# Properties predicted by machine learning for possibly hypothetical materials (not calculations)

| Crystal | Space group | Functional | Remark | Result |
|---|---|---|---|---|
| Al5C3N(0001) [P6_3/mmc]/SnTe(100) [Fm-3m] stack | - | ML-r2SCAN+rVV10 with HSE06 band edges | - | ΔEv (film relative to the substrate) -1.2 eV |
| Se73Sn27 glass | - | ML-r2SCAN+rVV10 | a learned potential made the glass | modulus of elasticity in tension 19 GPa |
| Cl4 O1 Rb6 | R-3c, #167 | ML-r2SCAN+rVV10 | - | K0 17 GPa |
| manganese yttrium niobium oxide (MnY5Nb6O24) | P-1, #2 | ML-DFT (r2SCAN) | - | K0 155 GPa |